According to ML-DFT-r2SCAN, Sc2Np2Ca3 (C2/m) has a compression modulus of 30.7 GPa. According to ML-DFT-r2SCAN, the (010) AsN₂H surface (P2₁2₁2₁) (from the bulk band edges) has an IP of 6.45 eV. At the ML-r2SCAN+rVV10 with HSE06 band edges level, the tetragonal SnO(001)/rhombohedral GaF₃(0001) heterojunction shows a VBO (SnO − GaF₃) of 6.37 eV. At the ML-DFT-r2SCAN level, AgTl₂F₈ (C2/m) shows an electron effective mass m* of 2.14 m_e. At the ML-r2SCAN+rVV10 level, the (101̄) La₆P₅Te surface (C2/m) shows a work function Φ of 3.19 eV. According to ML-r2SCAN with HSE06 band edges, TiSe on Si(001) (remark: this method failed a lab check) has an electron barrier height of 0.50 eV. At the ML-DFT-r2SCAN level, the (010) Zr₃Ho₄O₁₂ surface (P1̄) shows a surface formation energy of 1.32 J/m². According to ML-r2SCAN with HSE06's shift, melt-quenched amorphous Ti₀.₇₃Ta₀.₂Ba₀.₀₇Ox (remark: a learned potential made the glass; this method failed a lab check) has an estimated Tauc band gap of 4.14 eV. At the ML-DFT-r2SCAN level, CaIn₂P₄O₁₄ (C2/c) shows a m_h* of 5.9 m_e. At the ML-r2SCAN+rVV10 level, melt-quenched amorphous Ga–Ge–Si (14 at.% Ga, 45 at.% Ge and 41 at.% Si) (remark: a learned potential made the glass) shows a formation energy E_f of 0.15 eV per atom. At the ML-r2SCANh level, CdNiO₂ (P4/mmm) (remark: without LO-TO splitting) shows a top zone-centre optical mode of 446 cm-1. At the ML-r2SCAN+rVV10 with HSE06 band edges level, V(110) on YTaO₄(1̄11) (M′-fergusonite type) shows an electron barrier height of 1.37 eV. According to ML-DFT-r2SCAN, the neutral V_O defect in RuZnO₄ (Pbcn) (at the O-rich extreme) has an energy of formation of 1.82 eV. According to ML-DFT-PBEsol, RuLa₃SrO₆ (C222) has a compression modulus of 127 GPa. At the ML-DFT-r2SCAN level, the (101) Pt₆MnMg₅ surface (Immm) shows a surface formation energy of 1.68 J/m². According to ML-r2SCAN+rVV10 with HSE06 band edges, HgO(100) [Fm3̄m] with a fcc Al(111) overlayer, coincidence cell 2 (remark: this method failed a lab check) has an electron barrier height of -0.49 eV. At the ML-DFT-r2SCAN level, the amorphous SiO₂/HfO₂ interface modified by an oxide layer of 50 at.% Al and 50 at.% In on a cation basis (remark: a learned potential made the glass; this method failed a lab check; the HfO2 is largely crystalline) shows a ΔV_th of -0.015 V. At the ML-DFT-r2SCAN level, Nd4Cu3Sb8 (I-42m) shows a shear modulus of 35.8 GPa. At the ML-r2SCAN+rVV10 level, the PdBi₂/1L SnSe junction shows an ideal work of separation (unrelaxed) of 0.46 J/m². At the ML-DFT-r2SCAN level, OsTcB₄ (P6̄m2) shows a bare plasma frequency ω_pl of 4.65 eV. At the ML-r2SCAN+rVV10 level, CuAu(101) on Ta₂C(011̄1) (anti-CdI2 type) (remark: this method failed a lab check) shows a work of separation of 3.10 J/m². At the ML-DFT-r2SCAN level, the amorphous SiO₂/HfO₂ interface modified by an oxide layer of 75 at.% Nd and 25 at.% Dy on a cation basis (remark: a learned potential made the glass; this method failed a lab check; the HfO2 is largely crystalline) shows a ΔV_th of -0.538 V. According to ML-DFT-r2SCAN, melt-quenched amorphous Si-Y-Al-Ta-O-N (cation ratio Si:Y:Al:Ta = 46:30:19:5, N/(N+O) = 0.06) (remark: a learned potential made the glass) has an energy of formation of -3.10 eV per atom. According to ML-r2SCAN+U, Ni₂VO₇P (Cm) has a m_h* of 3.9 m_e. At the ML-r2SCAN+rVV10 with HSE06 band edges level, cubic CdS(100) with a hexagonal Ti(0001) overlayer (remark: this method failed a lab check) shows an electron barrier height of 0.39 eV. According to ML-r2SCAN+U, the (011̄8) WMnCeKO₆ surface (R3m) (from the bulk band edges) has an IP of 4.29 eV. At the ML-DFT-r2SCAN level, amorphous La51Cr49 oxide (remark: a learned potential made the glass) shows a dielectric constant κ (static) of 17.5. At the ML-DFT-HSE06 level, Ba2ScAl2H5C2 (P-43m) shows a high-frequency dielectric constant ε_∞ of 6.32. According to ML-r2SCAN with HSE06's shift, amorphous Ga36Ge14Se20Te30 (remark: a learned potential made the glass; this method failed a lab check) has an estimated Tauc band gap of 0.99 eV. According to ML-r2SCAN+rVV10, an orthorhombic Nb₃B₄(001)/trigonal Te(101̄0) stack (remark: this method failed a lab check) has a work of separation of 3.06 J/m². At the ML-DFT-r2SCAN level, the (101) CaBaSi surface (Pnma) (from the bulk band edges) shows an IP of 2.43 eV. According to ML-DFT-r2SCAN, the (001) Ir₂KAs₂ surface (I4/mmm) has a surface formation energy of 0.36 J/m².